ML estimates for known or invented materials (not first-principles results).

ML-HSE06+SOC run on AlxGa1−xP (x = 0.5625)/GaAs interface grown on GaP(001) (remark: this method failed a lab check) finished: hole barrier from the first layer into the second = -1.1 eV